Estimates for ideal, clean interfaces

formula & functional & interface separation energy [J m⁻²] \\
\hline
Nb$_{2}$Se(100) covered by TaMoN(001) & ML-estimated r2SCAN+rVV10 & 1.57 \\
AgScO$_{2}$(0001) covered by KHgF$_{3}$(100) & ML-estimated r2SCAN+rVV10 & 1.22 \\